Surrogate-model predictions

ML-r2SCAN+rVV10 predicts that R3̄m NaN₃(011̄2) with a P3̄1m PbSb₂O₆(101̄1) overlayer has a work of separation of 0.74 J/m².
ML-r2SCAN+rVV10 predicts that F-43m BeS(100) on Ibam Ba2ZnAs2(010) has a work of separation of 1.47 J/m².